hexagonal Mn3Zn2Cu22Si2Pd3 in P-6m2 by ML-r2SCAN → resistivity times mean free path along best axis 13.1 ×10⁻¹⁶ Ω m²